* ZrIr3 on Si(001): ML-r²SCAN interfacial energy per unit area (γ$_{int}$) -0.2 J/m²
* InGaAs$_{2}$ (110)/VRh interface: ML-r²SCAN interfacial energy per unit area (γ$_{int}$) 0.5 J/m²